Calculated results with some random noise added

approximate HSE06 hybrid DFT gives Al on Si's site next to Al on Si's site in ZrSiO4 (I41/amd) a complex binding energy (positive means attraction) for Al_Si^{-} + Al_Si^{-} → (Al_Si–Al_Si)^{2-} of -0.19 eV.

approximate HSE06 hybrid DFT gives a carbon substitutional on arsenic paired with a carbon substitutional on arsenic in zinc-blende AlAs (F-43m) a complex binding energy (positive means attraction) for neutral pair from neutral constituents of -0.99 eV.

approximate HSE06 hybrid DFT gives a nitrogen substitutional on oxygen paired with a zinc substitutional on tin in rutile O2Sn (remark: N_O(+4) may not be converged; the host may rearrange around N_O(+4)) a complex binding energy (positive means attraction) for N_O^{4+} + Zn_Sn^{-} → (N_O–Zn_Sn)^{3+} of 6.28 eV.

approximate HSE06 hybrid DFT gives a gallium substitutional on hafnium paired with a gallium substitutional on hafnium in monoclinic HfO4Zr (Pc) (ordered alloy) (remark: some electrons of Ga_Hf–Ga_Hf(-4) may be the host's own; some electrons of Ga_Hf(-3) may be the host's own; the host may rearrange around Ga_Hf(-3)) a complex binding energy (positive means attraction) for Ga_Hf^{3-} + Ga_Hf^{-} → (Ga_Hf–Ga_Hf)^{4-} of 0.27 eV.

approximate HSE06 hybrid DFT gives a magnesium substitutional on silicon paired with a carbon-site vacancy in 4H-CSi a complex binding energy (positive means attraction) for Mg_Si^{2-} + V_C^{2+} → (Mg_Si–V_C)^{0} of 3.62 eV.

approximate HSE06 hybrid DFT predicts that an aluminum substitutional on germanium paired with an aluminum substitutional on germanium in rutile GeO2 has a complex binding energy (positive means attraction) for neutral pair from neutral constituents of 0.08 eV.

approximate HSE06 hybrid DFT predicts that a fluorine substitutional on oxygen paired with a silicon substitutional on zinc in wurtzite OZn (P63mc) has a complex binding energy (positive means attraction) for neutral pair from neutral constituents of -1.05 eV.

approximate HSE06 hybrid DFT gives a nitrogen substitutional on oxygen paired with an interstitial hydrogen atom in cubic O3Sc2 a complex binding energy (positive means attraction) for neutral pair from neutral constituents of 4.67 eV.